Machine-learning estimates, not calculations

Formula	System	Theory	Result
α-quartz SiO2	mobile interstitial Au carrying total charge +3	ML-r2SCAN	migration barrier 0.58 eV
4H-SiC	Ta on Si moving with a neighbouring V_Si with charge 0	ML-HSE06	migration barrier 5.18 eV
Si-I	Te on Si's site next to interstitial Co	surrogate HSE06	stabilization energy of the pair in Te_Si(+2) + Co_i(+1) → Te_Si–Co_i(+3) -0.83 eV
monoclinic HfO2	I_O substitutional defect and an interstitial Fe atom side by side	estimated HSE06	binding energy (positive if they attract) (I_O(+1) + Fe_i(+3) → I_O–Fe_i(+4)) -0.35 eV